CaPd6Sc6 in Immm was studied in ML-r2SCAN, where its absorption cross section per unit volume of a small sphere in water from 400 to 700 nm equals 25.1 μm²/μm³.

Within ML-r2SCAN, CPd in P4/mmm, #123 is found to have an absorption cross section per unit volume of a small sphere in water from 400 to 700 nm of 18.9 μm²/μm³.

Pd7GeIn2 in I4/mmm, #139 was studied in ML-r2SCAN, where its absorption cross section per unit volume of a small sphere in water from 400 to 700 nm equals 19.2 μm²/μm³.

K4Zn7Ge2 in R-3m was studied in ML-r2SCAN, where its absorption cross section per unit volume of a small sphere in water from 400 to 700 nm equals 17.5 μm²/μm³.

CB2 in P6/mmm, #191 was studied in ML-r2SCAN, where its absorption cross section per unit volume of a small sphere in water from 400 to 700 nm equals 28.7 μm²/μm³.

Cu15Al4Ge in P4/mmm was studied in ML-r2SCAN, where its absorption cross section per unit volume of a small sphere in water from 400 to 700 nm equals 24.9 μm²/μm³.

Within ML-r2SCAN, Hf2Nb12ZnBiP7 in Cmmm, #65 is found to have an absorption cross section per unit volume of a small sphere in water from 400 to 700 nm of 12.8 μm²/μm³.

TiCoNi2 in P4/mmm, #123 was studied in ML-r2SCAN, where its absorption cross section per unit volume of a small sphere in water from 400 to 700 nm equals 7.19 μm²/μm³.

Within ML-r2SCAN, HfAgGa in P-62m, #189 is found to have an absorption cross section per unit volume of a small sphere in water from 400 to 700 nm of 12.9 μm²/μm³.

ZnTi4Co5 in P4/mmm was studied in ML-r2SCAN, where its absorption cross section per unit volume of a small sphere in water from 400 to 700 nm equals 8.01 μm²/μm³.

Within ML-r2SCAN+rVV10, Sc8Ge3Po5 in R-3m, #166 is found to have an absorption cross section per unit volume of a small sphere in water from 400 to 700 nm of 12.9 μm²/μm³.

Lu2MnCo2 in Immm, #71 was studied in ML-r2SCAN, where its absorption cross section per unit volume of a small sphere in water from 400 to 700 nm equals 14.3 μm²/μm³.

Zr4AuZn5 in C2/m was studied in ML-r2SCAN, where its absorption cross section per unit volume of a small sphere in water from 400 to 700 nm equals 16.9 μm²/μm³.

Hf3PdIn2Al3 in P-62m, #189 was studied in ML-r2SCAN, where its absorption cross section per unit volume of a small sphere in water from 400 to 700 nm equals 12.6 μm²/μm³.

Ba2Zn3Al in Fmmm, #69 was studied in ML-r2SCAN, where its absorption cross section per unit volume of a small sphere in water from 400 to 700 nm equals 33.1 μm²/μm³.

NaPb2Se in Cmme, #67 was studied in ML-r2SCAN+rVV10, where its absorption cross section per unit volume of a small sphere in water from 400 to 700 nm equals 16.0 μm²/μm³.

Within ML-r2SCAN, Ca2La4ZrSc4Pt5 in Pmma, #51 is found to have an absorption cross section per unit volume of a small sphere in water from 400 to 700 nm of 23.0 μm²/μm³.

Within ML-r2SCAN, Co3Mn2As in P4/mmm, #123 is found to have an absorption cross section per unit volume of a small sphere in water from 400 to 700 nm of 8.63 μm²/μm³.

Cu11Al9 in C2/m was studied in ML-r2SCAN, where its absorption cross section per unit volume of a small sphere in water from 400 to 700 nm equals 10.7 μm²/μm³.

SrRu2Si3 in Cmcm, #63 was studied in ML-r2SCAN, where its absorption cross section per unit volume of a small sphere in water from 400 to 700 nm equals 19.5 μm²/μm³.

Within ML-r2SCAN+rVV10, Ba3Bi4PdPt3 in P3m1, #156 is found to have an absorption cross section per unit volume of a small sphere in water from 400 to 700 nm of 20.0 μm²/μm³.

CuGeAsTe in C2/m, #12 was studied in ML-r2SCAN, where its absorption cross section per unit volume of a small sphere in water from 400 to 700 nm equals 9.7 μm²/μm³.

Within ML-r2SCAN, FeAu2Cu in P4mm, #99 is found to have an absorption cross section per unit volume of a small sphere in water from 400 to 700 nm of 20.7 μm²/μm³.

Within ML-r2SCAN, S3Ag2In in Cmmm, #65 is found to have an absorption cross section per unit volume of a small sphere in water from 400 to 700 nm of 9.4 μm²/μm³.

Ge4FeS8 in C2/m, #12 was studied in ML-r2SCAN, where its absorption cross section per unit volume of a small sphere in water from 400 to 700 nm equals 5.65 μm²/μm³.

Within ML-r2SCAN, La10Pb4Au3 in I4/mmm, #139 is found to have an absorption cross section per unit volume of a small sphere in water from 400 to 700 nm of 20.4 μm²/μm³.

AgPd2Ge in R-3m, #166 was studied in ML-r2SCAN, where its absorption cross section per unit volume of a small sphere in water from 400 to 700 nm equals 25.3 μm²/μm³.

Within ML-r2SCAN, Ca15Al35In18Fe2 in P-1, #2 is found to have an absorption cross section per unit volume of a small sphere in water from 400 to 700 nm of 11.1 μm²/μm³.

Dy6AlSi2 in Immm, #71 was studied in ML-r2SCAN, where its absorption cross section per unit volume of a small sphere in water from 400 to 700 nm equals 17.3 μm²/μm³.

FeNi8 in Cmmm was studied in ML-r2SCAN, where its absorption cross section per unit volume of a small sphere in water from 400 to 700 nm equals 12.1 μm²/μm³.

Zr4NiAl12 in Im-3m was studied in ML-r2SCAN, where its absorption cross section per unit volume of a small sphere in water from 400 to 700 nm equals 12.8 μm²/μm³.

Within ML-r2SCAN, Sc2MgAu3 in P-3m1, #164 is found to have an absorption cross section per unit volume of a small sphere in water from 400 to 700 nm of 28.8 μm²/μm³.